Neural-network predictions for materials that may not exist:

Calculations on Be2SeS (R-3m, rhombohedral) (at T = 300 K) with ML-DFT (r2SCAN) yield a lattice contribution to the thermal conductivity of 39 W/(m·K).